ML estimates for real and hypothetical materials.

ML-r²SCAN predicts that AlNiW2O [R3m] has a shear modulus of 102 GPa.
ML-r²SCAN with hybrid band edges gives a GaN channel with an a-Hf$_{0.6}$Ta$_{0.4}$O$_{1.34}$N$_{0.57}$ dielectric (remark: a learned potential made the glass; this method failed a lab check) an electron barrier of 0.77 eV.
ML-r²SCAN+rVV10 with HSE06 band edges predicts that the SrF$_{2}$(110)/rhombohedral CuAlO$_{2}$(01-12) heterojunction has a valence offset (film less substrate) of -4.57 eV.
ML-DD-RSH-CAM gives an Y-for-Hf substitution in hafnium oxysulfide [P2$_{1}$3, no. 198] (remark: further charges may be stable) a transition level above valence band (0/-1) of 0.34 eV.
ML-HSE06 + spin-orbit coupling predicts that the interface of InSb with In$_{0.1875}$Al$_{0.8125}$As$_{0.375}$Sb$_{0.625}$ on GaSb(110) (remark: this method failed a lab check) has an electron barrier from the first layer into the second of 0.52 eV.
ML-r²SCAN gives a dilute Sn solute in Ag [P63/mmc] a heat of solution from its element of 0.04 eV.
ML-r²SCAN predicts that Mn7Al24NiMo4Ru28 [R-3m] has a shear modulus of 122 GPa.
ML-r²SCAN, quasi-harmonic to first order predicts that FeCeSb$_{2}$ [P4/nmm, no. 129] has a mean linear thermal expansion at 300 K by r2SCAN of 14.0 10⁻⁶/K.
an ML model of a learned potential predicts that amorphous Ge20As12S62Te6 has a density of 2.82 g/cm³.
ML-r²SCAN with HSE06 band edges predicts that the Si self-interstitial in Pb$_{3}$SiO$_{5}$ [P2$_{1}$, no. 4] (under the most favorable growth conditions for the defect) (remark: further charges may be stable) has a formation energy with Fermi level in mid gap of 3.60 eV.
ML-HSE06 gives a-Si–Y–Ta–O–N (17.2 at.% Si, 9.6 at.% Y, 7.6 at.% Ta, 61 at.% O and 4.6 at.% N) (remark: a learned potential made the glass) an estimated gap with tail states of 4.62 eV.
ML-r²SCAN+rVV10 with HSE06 band edges predicts that a K(110)/TeO$_{2}$(101) (paratellurite structure) stack has an electron barrier of 0.92 eV.